Approximate values: calculated results with some random noise added.

Our approximate dielectric-dependent hybrid + SOC estimate of the barrier height for electrons going from PbTiO₃ to YScO₃ for the junction between PbTiO₃ and YScO₃ on YScO₃(001) (remark: this method failed a lab check: barrier for electrons) is about 3.3 eV.
Note that the approximate HSE06 + SOC barrier height for electrons going from MgS₀.₅₆₂₅Te₀.₄₃₇₅ to Hg₀.₃₁₂₅Mg₀.₆₈₇₅Se for MgS0.5625Te0.4375/Hg0.3125Mg0.6875Se on ZnTe(001) is about -1.58 eV.
Turning to Hg0.25Cd0.75S/MgS0.5625Te0.4375 on ZnTe(110), the approximate HSE06 + SOC barrier height for electrons going from Hg₀.₂₅Cd₀.₇₅S to MgS₀.₅₆₂₅Te₀.₄₃₇₅ amounts to 1.30 eV.
What does approximate HSE06 + SOC give for the barrier height for electrons going from Ge to MgS₀.₉₃₇₅Te₀.₀₆₂₅ of the junction between Ge and MgTe₀.₀₆₂₅S₀.₉₃₇₅ on Ge(110) (remark: this method failed a lab check: barrier for electrons)? about 0.47 eV.
The short answer is that the approximate HSE06 + SOC barrier height for electrons going from In₀.₂₅Al₀.₇₅As to Al₀.₃₇₅Ga₀.₆₂₅As₀.₈₁₂₅Sb₀.₁₈₇₅ for the junction between Al₀.₇₅In₀.₂₅As and Al₀.₃₇₅Ga₀.₆₂₅As₀.₈₁₂₅Sb₀.₁₈₇₅ on In₀.₂₅Al₀.₇₅As(001) is about 0.1 eV.
Using approximate HSE06 + SOC, we find that the barrier height for electrons going from In₀.₁₈₇₅Al₀.₈₁₂₅As₀.₁₈₇₅Sb₀.₈₁₂₅ to In₀.₄₃₇₅Al₀.₅₆₂₅Sb for the junction between In₀.₁₈₇₅Al₀.₈₁₂₅As₀.₁₈₇₅Sb₀.₈₁₂₅ and Al₀.₅₆₂₅In₀.₄₃₇₅Sb on In₀.₁₈₇₅Ga₀.₈₁₂₅Sb(001) is 0.09 eV.
Result for the junction between GaP₀.₆₂₅As₀.₃₇₅ and In₀.₁₂₅Al₀.₈₇₅As₀.₈₇₅P₀.₁₂₅ on GaAs₀.₇₅P₀.₂₅(001), approximate HSE06 + SOC level, barrier height for electrons going from GaAs₀.₃₇₅P₀.₆₂₅ to In₀.₁₂₅Al₀.₈₇₅As₀.₈₇₅P₀.₁₂₅: -0.25 eV.
When GaAs/Al0.875Ga0.125As0.875P0.0625Sb0.0625 on GaAs(001) is treated with approximate HSE06 + SOC, the barrier height for electrons going from GaAs to Al₀.₈₇₅Ga₀.₁₂₅As₀.₈₇₅P₀.₀₆₂₅Sb₀.₀₆₂₅ is 0.20 eV.
